Properties predicted by machine learning for materials that may not exist (not first-principles results)

1. Ag3NSO3 (space group R3c, no. 161), silver vacancy: ML-r²SCAN with HSE06 band edges (remark: further charges may be stable) transition level above valence band (+1/0) 0.41 eV
2. SrBeO2 (space group P3121), Al on Be's site: ML-DD-RSH-CAM (remark: further charges may be stable) transition level above valence band (+1/0) 7.20 eV
3. AgH2F3 (space group C2/c, no. 15), fluorine vacancy: ML-r²SCAN with HSE06 band edges (remark: further charges may be stable) transition level above valence band (+1/0) 2.89 eV
4. U3Mg4Sr7B2O23 (space group C2/c, no. 15), magnesium antisite on the strontium site: ML-r²SCAN with HSE06 band edges (remark: further charges may be stable) transition level above valence band (+1/0) 0.84 eV